Estimates, from a fitted model

For each compound: ML-estimated Debye temperature [K]; ML-estimated Young's modulus [GPa]; ML-estimated thermal conductivity [W/(m K)]; ML-estimated volume modulus [GPa]
CsZnAs 209, 53, 2.09, 32
Nd2Fe3Ge5 (Ibam, orthorhombic) 329, 143, 2.33, 110
BiScSSeO 229, 81, 1.29, 70
AlNi2W 301, 186, 17.5, 210
CaHf4BeCu3S13 292, 85, 1.25, 76
Zn4Te6H2Mo2O23 277, 57, 1.05, 44
Ba2Li2ZrSe5 233, 61, 0.81, 42
ErTi2Nb2 216, 77, 14.6, 90
Co6W6Ga 372, 304, 12.2, 300
Sm3Rh 153, 40.3, 1.67, 50
TaNi (Im-3m) 278, 197, 28.5, 200
BaCuAs2 263, 76, 4.40, 57
Ir3B 293, 308, 17.3, 340
NdBRe3 (Pm-3m, cubic) 280, 226, 13.1, 220
Cu0.0282Ag0.0018TaS2 245, 84, 9.4, 58
RuIn 320, 187, 45.7, 170
LaFePO0.91F0.09 360, 131, 3.49, 100
Sr2CuTe0.42W0.58O6 388, 149, 2.14, 130
Cs3V20As6 324, 120, 7.1, 80
SrSe4Ge12 239, 55, 1.78, 39
Pd0.4Br0.6Cu (Pm-3m, cubic) 188, 49.0, 15.1, 60
Mn2Sb0.86Ge0.14 258, 77, 2.99, 63
Sr2NiS0.7W0.3O6 413, 126, 2.20, 120
Pd2Rh3S2 304, 146, 8.1, 170